# Properties predicted by machine learning for real and hypothetical materials (not calculations)

Formula; Space group; Method; Result
SmIr10Zn2; P4/mmm; ML-DFT (r2SCAN); plasma frequency 3.88 eV
VZnCa4O; I4/mmm; ML-DFT (r2SCAN); plasma frequency 1.94 eV
GaFeSc2C; P4/mmm; ML-DFT (r2SCAN); plasma frequency 2.93 eV
In2VF4; Pbam; ML-r2SCAN+U+rVV10; plasma frequency 2.00 eV
Mn23Tb6; Fm-3m; ML-DFT (r2SCAN); plasma frequency 1.44 eV
SnBiCa2O6; R3; ML-DFT (r2SCAN); plasma frequency 1.21 eV
P4C2BiS; P-6m2; ML-DFT (r2SCAN); plasma frequency 4.14 eV
As2Pd2O7; Fd-3m; ML-DFT (r2SCAN); plasma frequency 1.44 eV
Mn5Ge; Cmmm; ML-DFT (r2SCAN); plasma frequency 3.60 eV
Fe2SrBaO6; P3m1; ML-r2SCAN+U; plasma frequency 2.23 eV
La3In7Cu7Si4Sn2; C2/m; ML-DFT (r2SCAN); plasma frequency 3.55 eV
MnNb2Ta2; P42/nnm; ML-DFT (r2SCAN); plasma frequency 5.38 eV
Ru3GaZnAl; R3; ML-DFT (r2SCAN); plasma frequency 3.75 eV
MnCaN2; I-42d; ML-DFT (r2SCAN); plasma frequency 1.71 eV
Zr3HfMgSc; P21/m; ML-DFT (r2SCAN); plasma frequency 2.32 eV
CuSb2; Pnma; ML-r2SCAN+rVV10; plasma frequency 5.11 eV
Zn6Pt2Mg; C2/m; ML-DFT (r2SCAN); plasma frequency 6.41 eV
Al3Rh2Au; P4/mmm; ML-DFT (r2SCAN); plasma frequency 5.55 eV
Sr2MnAlTe6Au; R3m; ML-r2SCAN+rVV10; plasma frequency 1.63 eV
La12Co2Bi3Sb5; Cmmm; ML-r2SCAN+rVV10; plasma frequency 1.56 eV
Pt3Nb; Pm-3m; ML-DFT (r2SCAN); plasma frequency 4.53 eV
Rh3Ru3V2; C2; ML-DFT (r2SCAN); plasma frequency 4.52 eV
IrNi2Zn6Al3Zr3; P-31m; ML-DFT (r2SCAN); plasma frequency 3.27 eV
Sn2Co2Sc2C; C2/m; ML-DFT (r2SCAN); plasma frequency 2.89 eV
Ti8N; Fm-3m; ML-r2SCAN, from the Fermi surface; mean plasma energy ħω_p 2.41 eV
Fe6TiN4; Pc; ML-DFT (r2SCAN); plasma frequency 1.28 eV
CoNi2La8; C2/m; ML-DFT (r2SCAN); plasma frequency 2.24 eV
YAl9Si2; P4/mmm; ML-DFT (r2SCAN); plasma frequency 7.90 eV
Ga2BePt2; P-3m1; ML-DFT (r2SCAN); plasma frequency 6.42 eV
Ti3Ge; Pm-3m; ML-DFT (r2SCAN); plasma frequency 3.43 eV
PtFe4MnB2; I4/mcm; ML-DFT (r2SCAN); plasma frequency 3.54 eV
MoB22; Fd-3m; ML-DFT (r2SCAN); plasma frequency 3.13 eV